These calculated values have been blurred a little, so none is exact.

With approximate r2SCAN, the solute-vacancy binding energy (positive when binding is favorable) for Si migration by the vacancy mechanism in Rh (Fm-3m, fcc, on Rh's site, paired with a vacancy of Rh) is 0.11 eV.
Our approximate PBE0 estimate of the pair binding energy for (P(Si)–P(Si))^•• formed from P(Si)^• + P(Si)^• (positive = bound) for the P(Si)–P(Si) complex in ZrSiO4 (I41/amd, tetragonal) is -0.19 eV.
The predicted ε(2+/0) − Ev for the H(i)–O(N) complex in sinoite (Si2N2O) (remark: O_N–H_i(+2) is lower with its parts further apart), using approximate HSE06, is about 2.2 eV.
Our approximate HSE06 + SOC estimate of the band offset CBM(second layer) − CBM(first layer) for an Al0.6875Ga0.3125As0.5625Sb0.4375/Al0.8125In0.1875As heterostructure, strained to InP (001) is -0.13 eV.
As for InAs on (001) GaSb with P substitution for Sb at the interface (0.66·10¹⁴ at./cm²), the shift of the VBO and CBO (InAs − GaSb) with approximate r2SCAN comes out at 0.00 eV.
We report the approximate r2SCAN+rVV10 with HSE06 band edges ΦBp for NbSb2 (10-1) deposited on Bi2MgO6 (101) (remark: this method failed a lab check: a barrier's change between two metals on one substrate) as 2.16 eV.
For Hf on Al's site next to Zn on Al's site in alpha-Al2O3 (R-3c), we find the approximate PBE0 ε(0/1-) − Ev to be about 7.8 eV.
Approximate HSE06 predicts the Ec − ε(1+/0) for the V(O)–Sc(Zr) complex in monoclinic ZrO2 (P21/c, monoclinic) to be 1.24 eV.
The approximate r2SCAN (VASP, relaxed) segregation energy with respect to a bulk site for the aluminum dopant replacing silicon at site 1 of atomic plane 3 (coordinated by 4 Si) at the interface between silicon and amorphous Ti0.50Si0.50, sample 14 is -1.52 eV.
Q: What is the approximate r2SCAN minimum computed energy of the pair at 4.34 Å relative to the pair at its shortest separation (total charge +2) for the P(Si)–F(O) complex in zircon-type HfSiO4? A: -0.98 eV.
The approximate r2SCAN result for the minimum computed energy of the pair at 4.87 Å relative to the pair at its shortest separation (total charge 0) of the V(O)–Sr(Hf) complex in m-HfO2 is 1.20 eV.
Applied to molybdenum-vacancy-assisted migration of molybdenum-site aluminum in bcc Mo, approximate r2SCAN gives the single-vacancy formation energy as 3.13 eV.
In the approximate HSE06 + SOC description of a Zn0.9375Cd0.0625Se0.1875Te0.8125/Hg0.375Cd0.625S0.625Se0.0625Te0.3125 heterostructure, strained to GaSb (001), the band offset CBM(second layer) − CBM(first layer) is -1.41 eV.
We report the approximate PBE0 ε(4+/2+) − Ev for the S(O)–Ba(Hf) complex in m-HfO2 (remark: Ba_Hf–S_O(+4) may not be converged) as about 1.9 eV.
